{"compound": "Ga₈Ge₂₆As₃₈Te₂₀Se₈ glass (at.%)", "method": "ML-r²SCAN+D3", "remark": "a learned potential made the glass", "formation energy [eV/atom]": -0.01}
{"compound": "amorphous Al52Ta30As18 oxide", "method": "ML-r2SCAN", "remark": "a learned potential made the glass", "formation energy [eV/atom]": -2.85}
{"compound": "Ge₃₇Sb₆Se₂₂S₃₅ glass (at.%)", "method": "ML-r²SCAN+D3", "remark": "a learned potential made the glass", "formation energy [eV/atom]": -0.19}
{"compound": "amorphous Ta55Y27Si18 oxide", "method": "ML-r2SCAN", "remark": "a learned potential made the glass", "formation energy [eV/atom]": -3.15}
{"compound": "SiO₂–Sc₂O₃ glass (98 mol% SiO₂, 2 mol% Sc₂O₃)", "method": "ML-r2SCAN", "remark": "a learned potential made the glass", "formation energy [eV/atom]": -2.94}
{"compound": "Al₀.₆₄Mg₀.₃₆O₁.₁₉N₀.₀₉ glass", "method": "ML-r2SCAN", "remark": "a learned potential made the glass", "formation energy [eV/atom]": -2.87}
{"compound": "Ga₃Si₃Te₉₄ glass (at.%)", "method": "ML-r²SCAN+D3", "remark": "a learned potential made the glass", "formation energy [eV/atom]": 0.09}
{"compound": "SiO₂–TiO₂ glass (86 mol% SiO₂, 14 mol% TiO₂)", "method": "ML-r2SCAN", "remark": "a learned potential made the glass", "formation energy [eV/atom]": -2.94}
{"compound": "SiO₂–La₂O₃–Al₂O₃ glass (70.1 mol% SiO₂, 17.5 mol% La₂O₃, 12.3 mol% Al₂O₃)", "method": "ML-r2SCAN", "remark": "a learned potential made the glass", "formation energy [eV/atom]": -3.20}
{"compound": "amorphous Se41Y34Sr25 oxide", "method": "ML-r2SCAN", "remark": "a learned potential made the glass", "formation energy [eV/atom]": -2.61}
{"compound": "Ga₁₄Ge₅₆Si₃₀ glass (at.%)", "method": "ML-r²SCAN+D3", "remark": "a learned potential made the glass", "formation energy [eV/atom]": -0.32}
{"compound": "amorphous Sb86Ga14 oxynitride with 36% N", "method": "ML-r2SCAN", "remark": "a learned potential made the glass", "formation energy [eV/atom]": -1.17}